Machine-learning estimates, not calculations

According to ML-estimated DFT-HSE06, interstitial palladium (Pdᵢ) diffusion in La₂O₃ in P3̄m1, #164 (hexagonal, q = +2) has a migration barrier of 1.49 eV.

According to surrogate DFT-HSE06, boron replacing carbon neighboring palladium replacing silicon in 4H-SiC has a binding energy E_b (neutral defects, > 0 is attractive) of 1.53 eV.

According to ML-DFT-HSE06, tin replacing gallium neighboring zirconium replacing gallium in wurtzite GaN has a binding energy E_b ((Sn_Ga-Zr_Ga)⁺ from Sn_Ga⁺ + Zr_Ga⁺ + e⁻, > 0 is attractive) of -0.31 eV.

At the estimated DFT-HSE06 level, rhenium replacing tin neighboring a sodium interstitial in alpha-SnO in P4/nmm, #129 (remark: shallow levels aren't counted) shows a transition level ε(3+/2+) measured from the VBM of 0.08 eV.

At the surrogate DFT-HSE06 level, arsenic replacing scandium neighboring a vanadium interstitial in cubic Sc₂O₃ in Ia3̄, #206 shows a binding energy E_b (E_F at midgap, > 0 is attractive) of 1.03 eV.

At the estimated DFT-HSE06 level, substitutional nitrogen neighboring a vanadium interstitial in diamond cubic Si shows a binding energy E_b (neutral defects, > 0 is attractive) of 2.32 eV.

According to ML-predicted DFT-HSE06, beryllium replacing hafnium neighboring molybdenum replacing hafnium in HfSiO₄ in I4₁/amd, #141 (remark: shallow levels aren't counted) has a transition level ε(2−/3−) measured from the VBM of 5.62 eV.

At the ML-predicted DFT-r2SCAN level, interstitial titanium (Tiᵢ) diffusion in In₂O₃ in Ia3̄, #206 (bixbyite, q = +2) shows a migration barrier of 1.61 eV.